Approximate values from a learned model for materials that may not exist

Calculations on the (110) surface of Cs₂Se₂S (space group Pmn2₁) (from the bulk band edges) with ML-r²SCAN+rVV10 yield an ionization energy of 3.8 eV. With ML-DFT (r2SCAN), we obtain for the (11-20) surface of Cr2O3 (space group R-3) (from the bulk band edges) an ionization energy of 6.2 eV. Calculations on the (001) surface of Er2MgSe4 (space group Pnma) (from the bulk band edges) with ML-r²SCAN+rVV10 (remark: 4f levels left out) yield an ionization energy of 6.2 eV. With ML-hybrid DFT (HSE06), we obtain for the (10-14) surface of Sb₂SeO₂ (space group R-3m) (from the bulk band edges) an ionization energy of 4.8 eV. With ML-DFT (r2SCAN), we obtain for the (100) surface of Cu2MnGeTe4 (space group Pmn21) (from the bulk band edges) an ionization energy of 5.0 eV. With ML-DFT (r2SCAN), we obtain for the (012) surface of Pb₁₂O₁₇ (space group P-1) (from the bulk band edges) an ionization energy of 5.6 eV. Calculations on the (210) surface of BaCa₃F₈ (space group Pm-3m) (from the bulk band edges) with ML-DFT (r2SCAN) yield an ionization energy of 7.6 eV. Calculations on the (102) surface of AgInSe₂ (silver indium selenide) (space group I-42d) (from the bulk band edges) with ML-hybrid DFT (HSE06) yield an ionization energy of 6.0 eV. With ML-r²SCAN+rVV10, we obtain for the (010) surface of B₁₂H₁₂I₃N₂Sb (space group P-1) (from the bulk band edges) an ionization energy of 5.6 eV. With ML-hybrid DFT (HSE06), we obtain for the (110) surface of stannite Cu₂CdGeTe₄ (from the bulk band edges) an ionization energy of 5.4 eV. Calculations on the (001) surface of LaO(OH) (lanthanum oxyhydroxide) (space group P2₁/m) (from the bulk band edges) with ML-DFT (r2SCAN) yield an ionization energy of 4.7 eV. With ML-DFT (r2SCAN), we obtain for the (11-1) surface of SiO₂ (silica) (space group P2₁/c) (from the bulk band edges) an ionization energy of 9.4 eV.